| crystal | functional | remark | work of separation [J/m²] |
|---|---|---|---|
| SrB<sub>2</sub>Se<sub>6</sub> in bilayer form | ML-r2SCAN+rVV10 | this method failed a lab check | 0.353 |
| bilayer Ta3SeI7 | ML-r2SCAN+rVV10 | this method failed a lab check | 0.264 |
| bilayer b-P | ML-r2SCAN+rVV10 | this method failed a lab check | 0.374 |
| MgC<sub>4</sub>H<sub>2</sub>O<sub>4</sub>(H<sub>2</sub>O)<sub>2</sub> in bilayer form | ML-r2SCAN+rVV10 | this method failed a lab check | 0.573 |
| Pb<sub>2</sub>Bi<sub>2</sub>S<sub>5</sub> in bilayer form | ML-r2SCAN+rVV10 | this method failed a lab check | 0.286 |
| GeSe<sub>2</sub> in bilayer form | ML-r2SCAN+rVV10 | this method failed a lab check | 0.262 |
| GaSnSe<sub>3</sub> in bilayer form | ML-r2SCAN+rVV10 | this method failed a lab check | 0.277 |
| VO(OZn)<sub>2</sub> in bilayer form | ML-r2SCAN+rVV10 | this method failed a lab check | 0.429 |
| TaNiTe<sub>5</sub> in bilayer form | ML-r2SCAN+rVV10 | this method failed a lab check | 0.347 |
| PdNiS<sub>4</sub> in bilayer form | ML-r2SCAN+rVV10 | this method failed a lab check | 0.503 |
| LuHCl in bilayer form | ML-r2SCAN+rVV10 | this method failed a lab check | 0.236 |
| MnBr<sub>2</sub> in bilayer form | ML-r2SCAN+rVV10 | this method failed a lab check | 0.195 |